Calculated results with some random noise added

sapphire (Al2O3), lanthanum–carbon complex (La_Al–C_O)
functional: approximate DFT-HSE06
E(0/1-) - E_VBM: 4.37 eV

baddeleyite (ZrO2), oxygen–tantalum complex (O_i–Ta_Zr)
functional: approximate DFT-HSE06
remark: Ta_Zr–O_i(+1) is lower with its parts further apart
E(2+/1+) - E_VBM: 0.91 eV

alpha-quartz SiO2 (space group P3_221, #154), copper–magnesium complex (Cu_i–Mg_Si)
functional: approximate DFT-HSE06
remark: Mg_Si–Cu_i(+1) can rearrange into a lower defect; Mg_Si–Cu_i(0) can rearrange into a lower defect; Mg_Si–Cu_i can rearrange into a lower defect
E(1+/0) - E_VBM: 1.36 eV

4H-SiC (space group P63mc), Si vacancy
functional: approximate DFT-HSE06
remark: v_Si can rearrange into a lower defect
E(0/1-) - E_VBM: 1.41 eV